Calculated results with some random noise added

| compound | space group | system | functional | remark | result |
|---|---|---|---|---|---|
| α-Al2O3 | - | La in place of one Al atom paired with a Si_Al substitution | approximate HSE06 | - | transition level above valence band (+2/+1) 0.23 eV |
| α-quartz SiO2 | P3221 | Sn_Si-O_i complex | approximate HSE06 | - | +1/0 level relative to the VBM 1.56 eV |
| wurtzite AlN | - | one Be atom in place of a host Al atom and a single Al vacancy side by side | approximate HSE06 | Be_Al–v_Al(+1) can rearrange into a lower defect; the host may rearrange around Be_Al–v_Al(+1); Be_Al–v_Al can rearrange into a lower defect | (+1/0) level measured from the valence band maximum 1.09 eV |
| fluorite CaF2 | - | V_F-V_F pair | approximate HSE06 | - | energy of the +2/+1 transition above the valence band top 6.14 eV |
| Hf0.5Zr0.5O2 in hafnia's polar orthorhombic form, with Hf and Zr in alternate (001) planes | - | first-neighbour pair formed by W on the Hf sublattice and the Sr-on-Hf substitution | approximate HSE06 | some electrons of Sr_Hf–W_Hf(-5) may be the host's own; Sr_Hf–W_Hf(-5) may not be converged; some electrons of Sr_Hf–W_Hf(-6) may be the host's own; Sr_Hf–W_Hf(-6) may not be converged | -5/-6 ionization level above the VBM 5.46 eV |
| BN | F-43m | C_N substitution paired with carbon substituting for nitrogen | approximate HSE06 | - | energy of the +1/0 transition above the valence band top 0.19 eV |
| polar orthorhombic HfO2 | - | nearest-neighbour pair of the F_O substitutional defect and a single Ti atom replacing Hf | approximate HSE06 | - | ε(+2/+1) above the valence band maximum 0.9 eV |
| β-Ga2O3 | - | Fe replacing a Ga atom | approximate HSE06 | - | +1/0 thermodynamic level (from VBM) 0.2 eV |
| wurtzite BeO | - | F in place of one O atom paired with a F atom occupying an O site | approximate HSE06 | - | transition level above valence band (0/-2) 7.92 eV |
| B4 ZnO | - | one N atom in place of a host O atom and N occupying one O site on neighbouring sites | approximate HSE06 | - | location of ε(+2/-1) above the valence band edge 2.25 eV |
| beta-Si3N4 | P63/m | nearest-neighbor pair of an O interstitial and substitutional O on the N sublattice | approximate HSE06 | - | transition level above valence band (0/-1) 1.26 eV |
| crystalline InGaZnO4, with Ga and Zn ordered in rows | - | Hf at a site normally held by In adjacent to the V_Ga defect | approximate HSE06 | Hf_In–v_Ga(+3) can rearrange into a lower defect; the host may rearrange around Hf_In–v_Ga(+3); Hf_In–v_Ga(+2) can rearrange into a lower defect; the host may rearrange around Hf_In–v_Ga(+2); Hf_In–v_Ga can rearrange into a lower defect | thermodynamic +3/+2 level above the valence band 0.44 eV |
| hexagonal La2O3 | - | Al in place of one La atom next to a Si atom occupying a La site | approximate HSE06 | - | transition level for +2/+1 relative to the VBM 1.08 eV |
| rutile SnO2 | - | complex of a N_O substitution and substitutional N on the O sublattice | approximate HSE06 | - | transition level for +2/0 relative to the VBM 2.24 eV |
| rhombohedral LaAlO3 | R-3c | O monovacancy next to the V_Al defect | approximate HSE06 | - | energy of the -2/-3 transition above the valence band top 4.72 eV |
| wurtzite GaN | - | 1NN complex of a single F interstitial with a vacant Ga site | approximate HSE06 | v_Ga–F_i(0) can rearrange into a lower defect; v_Ga–F_i can rearrange into a lower defect | energy of the +1/0 transition above the valence band top 0.81 eV |